# Machine-learning estimates for materials that may not exist (not first-principles results)

Q: What does ML-r2SCAN with HSE06 band edges give for Li on Mg's site in Mg2Sn2SbP3 (C2) (remark: further charges may be stable)?
A: The E(-/0) - E_VBM is 0.07 eV.

Task: estimate the ML-HSE06 + spin-orbit coupling result for the InxGa1−xAs (x = 0.8125)/InxAl1−xAs (x = 0.75) interface, strained to InAs0.75Sb0.25 (001) (remark: this method failed a lab check).
Answer: valence band discontinuity ΔEv (positive if higher in the first layer) 0.10 eV